Rough figures, taken from calculations and perturbed at random

When a nearest-neighbor Al_Ga–N_i pair in GaN is calculated with approximate HSE, the complex binding energy ((Al_Ga–N_i)^{+} formed from Al_Ga^{0} + N_i^{+}, energy released on pairing) is -0.13 eV. We ran approximate HSE on a nearest-neighbor Si_Hf–W_Hf pair in monoclinic HfO2 (remark: some electrons of Si_Hf(-2) may be the host's own) and found that its complex binding energy ((Si_Hf–W_Hf)^{4-} formed from Si_Hf^{2-} + W_Hf^{-} + e⁻, energy released on pairing) is -0.43 eV.